| Formula | Space group | System | Theory | Result |
|---|---|---|---|---|
| NiThSe3 | R-3 | at 300 K | ML-r2SCAN+U | isotopically pure κ$_{ph}$ 1.58 W/(m K) |
| Co$_3$LiB$_9$ | P2$_1$3, no. 198 | - | ML-r2SCAN, quasi-harmonic to first order | r2SCAN-calculated average linear thermal expansivity at T = 300 K 7.3 ×10⁻⁶ K⁻¹ |